Surrogate-model predictions

Formula; Theory; Remark; Ideal work of separation [J m-2]
Bi(0001)/β-YF3-structured YF3(010) interface; ML-estimated r2SCAN+rVV10; this method failed a lab check: a work of adhesion's change between two substrates; 0.21
CuFeO2(01-12) [R-3m] on top of PbTiO3(100) [Pm-3m]; ML-estimated r2SCAN+rVV10; -; 0.97
YIr2(110) [Fd-3m] on top of Mo2GaC(0001) [P63/mmc]; ML-estimated r2SCAN+rVV10; -; 5
ScGe(001) [Cmcm] on top of Os(0001) [P63/mmc]; ML-estimated r2SCAN+rVV10; -; 3.39
Li(110)/orthorhombic perovskite-structured CaTiO3(001) interface; ML-estimated r2SCAN+rVV10; this method failed a lab check: a work of adhesion's change between two substrates; 1.28
Ag(110) [Fm-3m] on top of CuAl(11-2) [C2/m]; ML-estimated r2SCAN+rVV10; -; 2.07
RuAl(110) [Pm-3m] on top of Nb(110) [Im-3m]; ML-estimated r2SCAN+rVV10; -; 4.74
Fd-3m HfW2(110) on P-62m TaN(10-11); ML-estimated r2SCAN+rVV10; -; 4.13
V3Ge(110) [Pm-3n] on top of Ge(110) [Fd-3m]; ML-estimated r2SCAN+rVV10; this method failed a lab check: work of separation; 4.21
I4/mmm Ca4As2O(001) on F-43m YPtSb(110); ML-estimated r2SCAN+rVV10; -; 1.06
InGaAs2(001) [P-4m2] [zincblende (100)] on top of CuI(110) [F-43m]; ML-estimated r2SCAN+rVV10; -; 0.38
PbTiO3(100) [P4mm] on top of ZnIn2Se4(001) [I-4]; ML-estimated r2SCAN+rVV10; -; 1.11
TiSi(210) [Pnma] on top of Bi2MgO6(100) [P42/mnm]; ML-estimated r2SCAN+rVV10; this method failed a lab check: work of separation; 4.45
Fm-3m HoTe(100) on Pm-3m Ti3AlC(111); ML-estimated r2SCAN+rVV10; -; 1.99
CdS(100) [F-43m] on top of Ba2PdF6(100) [Cmce]; ML-estimated r2SCAN+rVV10; -; 0.72
WN(0001) [P-6m2] on top of TaGe2(10-11) [P6222]; ML-estimated r2SCAN+rVV10; -; 4.53